Estimates for ideal, clean interfaces

ML-r2SCAN+rVV10 run on hcp Er (0001) deposited on B2 VTc (110) finished: work of interfacial separation = 3.72 J/m^2
ML-r2SCAN+rVV10 run on I4/mmm SnF4(001) on P-4m2 AlGaAs2(100) [zincblende (110)] finished: work of interfacial separation = 1.15 J/m^2
ML-r2SCAN+rVV10 run on Cmcm HfTe5(010) on R-3m RbLuS2(0001) (remark: this method failed a lab check: work of separation) finished: work of interfacial separation = 0.37 J/m^2
ML-r2SCAN+rVV10 run on Ce(001) on NbB(111) (CrB structure) (remark: this method has passed no lab check, and failed one on pairs that react) finished: work of separation (WoS) = 3.17 J/m^2